Surrogate-model predictions

## P6/mmm SrPd5(10-10) on Fm-3m SnTe(100)
ML-predicted r2SCAN+rVV10 results
remark: this method failed a lab check: work of separation
W$_{sep}$: 2.38 J m-2

## film of Ti$_{3}$InN (111) (Pm$\bar{3}$m) on Ge (111) (Fd$\bar{3}$m)
ML-predicted r2SCAN+rVV10 results
remark: this method failed a lab check: work of separation
W$_{sep}$: 2.64 J m-2

## film of ZnSnAs$_{2}$ (110) (I$\bar{4}$2d) on CaS (100) (Fm$\bar{3}$m)
ML-predicted r2SCAN+rVV10 results
W$_{sep}$: 0.51 J m-2

## film of TaSi$_{2}$ (10$\bar{1}$1) (P6$_{4}$22) on NaInSe$_{2}$ (10$\bar{1}$1) (R$\bar{3}$m)
ML-predicted r2SCAN+rVV10 results
remark: this method failed a lab check: work of separation
W$_{sep}$: 0.99 J m-2